ML-r²SCAN+rVV10 predicts that NaAgSrBr₄ [P-1] has a hole eff. mass of 2.5 m0.
ML-r²SCAN, averaged at 300 K, over all directions gives Ta₂Ag₂PtSeO₉ [P-1] an average hole effective mass of 3.1 m0.
ML-r²SCAN predicts that SnGa(SO₄)₂ [C2/m] has a hole eff. mass of 4 m0.
ML-r²SCAN+rVV10 predicts that Cs₂Li₂US₄ [C2/m] has a hole eff. mass of 6 m0.
ML-r²SCAN predicts that CuInHfS₃ [Cmcm] has a hole eff. mass of 0.7 m0.
ML-r²SCAN+rVV10 gives Al9In2Cu3O20 [Pmm2] a hole eff. mass of 6 m0.
ML-r²SCAN gives Nd4NiSi3O13 [P-4] a hole eff. mass of 14 m0.
ML-r²SCAN+rVV10 gives Fr₂NaNbS₄ [I-42m] a hole eff. mass of 2.3 m0.
ML-r²SCAN+rVV10 gives K₃CuIn₄Se₈ [P-4] a hole eff. mass of 2.0 m0.
ML-r²SCAN+rVV10 predicts that Fr3Y2Cl9 [P-3m1] has a hole eff. mass of 2.6 m0.
ML-r²SCAN+rVV10 gives AgBr₂F [Cm] a hole eff. mass of 0.9 m0.
ML-r²SCAN+rVV10 predicts that Na4LiI5 [R3m] has a hole eff. mass of 2.1 m0.